Ti8Ni5B4C7 (space group P4/n) by ML-r2SCAN meta-GGA -> predicted E<sub>gap</sub> 0.0 eV
amorphous indium niobium gallium oxide (Nb/(In+Nb+Ga) = 0.42, Ga/(In+Nb+Ga) = 0.06) by ML-r2SCAN+rVV10 (remark: a learned potential made the glass) -> energy of formation -2.4 eV atom⁻¹
In (space group Fm-3m), dilute Ge solute by ML-r2SCAN meta-GGA -> enthalpy of solution from the pure element 0.7 eV
NiAl(110) contact to monolayer BiOCl by ML-r2SCAN+rVV10 -> work of adhesion W<sub>adh</sub> for rigid separation 0.3 J/m2
BrPbSTl (space group R3m, No. 160) by ML-r2SCAN+rVV10 -> hole mass 0.30 m_e
FrLiO<sub>4</sub>Zn<sub>3</sub> (space group Cm, No. 8), carriers: holes by ML-HSE06 with spin-orbit coupling where it matters, averaged at 300 K, over all directions -> average hole effective mass (HSE06) 2.4 m_e
Cu<sub>3</sub>EuIr<sub>2</sub>La<sub>3</sub> (space group Pm, No. 6) by ML-r2SCAN meta-GGA -> shear modulus 21 GPa
Pb<sub>2</sub>Se<sub>11</sub>Si<sub>6</sub>Te<sub>3</sub> (space group Ama2, No. 40), Pb-on-Se antisite defect by ML-r2SCAN+rVV10 with HSE06 band edges (remark: further charges may be stable) -> (+/0) defect level above the top of the valence band 1.2 eV
amorphous Zr-Zn (19 at.% Zn, balance Zr) by ML-r2SCAN meta-GGA (remark: a learned potential made the glass) -> mass density 6.7 g/cm3
GaPSb<sub>2</sub>Sr<sub>3</sub> (space group Cmce, No. 64), (001) surface plane by ML-r2SCAN+rVV10 -> ionisation energy 3.6 eV
Ba<sub>3</sub>NbNiO<sub>9</sub>Rh (space group P-3m1, No. 164) by ML-HSE06 hybrid DFT -> predicted E<sub>gap</sub> 0.9 eV
Pd(111) on V2O5(001) (shcherbinaite structure) by ML-r2SCAN+rVV10 with HSE06 band edges -> barrier height Φ<sub>Bn</sub> 0.5 eV